Output of a DFT surrogate for known or invented materials (not first-principles results)

With ML-r²SCAN, we obtain for BaCo14GeSb5Au6 (space group P4/mmm) a spectral reflectance R(λ) at 633 nm of 55.5 %.

With ML-r²SCAN, we obtain for orthorhombic Cu-Tl-Al compound Cu2TlAl (space group No. 59) a spectral reflectance R(λ) at 633 nm of 70.5 %.